Approximate values from a learned model for real and hypothetical materials (not simulated directly).

* ML WS$_{2}$ in contact with TiS$_{2}$: ML-r2SCAN+rVV10 unrelaxed work of adhesion 0.28 J/m2
* monolayer MoSSe (Se side down) on TaN(110): ML-r2SCAN+rVV10 unrelaxed work of adhesion 1.36 J/m2